Q: What does ML-DFT-r2SCAN give for a (01-13) slab of Hf3CP2 (P-3m1, No. 164)?
A: The work function is 3.7 eV.

Q: What does ML-DFT-r2SCAN give for DyBO3 (P-1)?
A: The high-frequency relative permittivity is 3.4.

Q: What does ML-r2SCAN+rVV10 with HSE06 band edges give for a F_S center in Bi2Ca6S9 (P-3m1, No. 164) (in the growth limit that most favours this defect) (remark: further charges may be stable)?
A: The formation energy ΔE_f with the Fermi level at the center of the bandgap is 1.0 eV.

Q: What does ML-DFT-r2SCAN give for a neutral O vacancy in Y6Sn2ON (Fm-3m) (O-rich)?
A: The E_f is 6.0 eV.

Q: What does ML-DFT-r2SCAN give for AlBiO3 (I4/m, No. 87)?
A: The r2SCAN high-frequency relative permittivity is 4.6.

Q: What does ML-r2SCAN+rVV10 give for tetragonal molybdenum dioxide (100) deposited on orthorhombic yttrium fluoride (010) (remark: this method failed a lab check)?
A: The ideal work of separation is 0.8 J m⁻².

Task: estimate the ML model of an optimally tuned hybrid with spin-orbit coupling result for ReWCdNaO8 (P2/c, No. 13).
Answer: predicted bandgap 4.8 eV

Q: What does ML-r2SCAN+rVV10 with HSE06 band edges give for rhombohedral LiRhO2(0001) on hexagonal tungsten diselenide (0001)?
A: The band offset VBM(film) − VBM(substrate) is 0.0 eV.

Task: estimate the ML-r2SCAN+rVV10 result for Ag2Th2CsP23 (P2_1, No. 4).
Answer: predicted bandgap 1.1 eV

Task: estimate the ML-r2SCAN with HSE06 band edges result for a La_Ca center in langasite-type NbAl3Ca3Si2O14 (in the growth limit that most favours this defect) (remark: further charges may be stable).
Answer: formation energy ΔE_f with the Fermi level at the center of the bandgap -1.1 eV

Q: What does ML-DFT-r2SCAN give for Sr3SbN (Pm-3m, No. 221) (at 300 kelvin)?
A: The κ_L (isotopically pure) is 3.0 W/m-K.

Q: What does ML-DFT-r2SCAN give for the (001) surface of TaTl2Rh3PbS4 (P4/mmm)?
A: The work function is 3.6 eV.